ML-DFT (r2SCAN) predicts that the (112) face of La-Ni-Ga-Sn compound La2Ni3GaSn4 (P-4m2, #115) has an E_vac − E_F of 3.96 eV. ML-DFT (r2SCAN) predicts that ordered Hf0.875Zr0.125O2 (Fm-3m, #225) has a bulk modulus of 246 GPa. ML-r2SCAN+U and HSE06 gives CuNiSe4O10 (P4_2/nbc, #133) a static dielectric constant ε_0 of 7.3. an ML model of a dielectric-dependent hybrid + spin-orbit coupling predicts that the CaSnxTi1−xO3 (x = 0.25)–SrSnO3 heterointerface grown on CaSn0.25Ti0.75O3(001) (remark: this method failed a lab check) has a ΔE_c (SrSnO3 relative to CaSn0.25Ti0.75O3) of 0.03 eV. ML-HSE06 + spin-orbit coupling predicts that InAs/In0.8125Al0.1875As0.125P0.5625Sb0.3125 on InP(001) (remark: this method failed a lab check) has a ΔE_v (InAs relative to In0.8125Al0.1875As0.125P0.5625Sb0.3125) of -0.05 eV. ML-DFT (r2SCAN) predicts that the (001) face of Ca-Ag-Sn compound CaAg2Sn2 (I4/mmm, #139) has an E_vac − E_F of 4.01 eV. ML-DFT (r2SCAN) gives the (001) face of barium rhodium silicide (BaRh2Si) (Pmmn, #59) an E_vac − E_F of 1.76 eV. ML-DFT (r2SCAN) predicts that La5Ga3Fe2Ge18Au12 (Pmmm, #47) has a bare plasma frequency ω_pl of 2.50 eV. ML-r2SCAN+U gives aluminum chromium oxide (Al2Cr3O12) (Pnma, #62) a m_e* of 8.4 mₑ. ML-r2SCAN+rVV10 with HSE06 band edges predicts that a trigonal Ag2BaS2(0001)/cubic BaF2(111) junction has a ΔE_v (Ag2BaS2 relative to BaF2) of 4.04 eV. ML-DFT (r2SCAN) gives the (010) face of Ba-Pd-In compound BaPd3In3 (Pmmn, #59) an E_vac − E_F of 3.55 eV. ML-hybrid DFT (HSE06) predicts that TlMnSF7 (P-31m, #162) has a high-frequency dielectric constant of 2.39. ML-DFT (r2SCAN) gives lithium molybdenum selenide (LiMo6Se8) (P6_3/mmc, #194) an E_form of -0.65 eV atom⁻¹. ML-DFT (r2SCAN) predicts that the (101) face of Cr-Pd-Li compound Cr8Pd2Li (C2/m, #12) has an E_surf of 1.92 J/m^2. ML-hybrid DFT (HSE06) gives lutetium manganese oxide (Lu2Mn3O6) (P-1, #2) a static dielectric constant ε_0 of 16.9. ML-DFT (r2SCAN) predicts that largely disordered CaIr on amorphous Al2O3 with 4.5 O/nm² between them (remark: a learned potential made the glass) has a rigid work of separation of 2.96 J/m^2.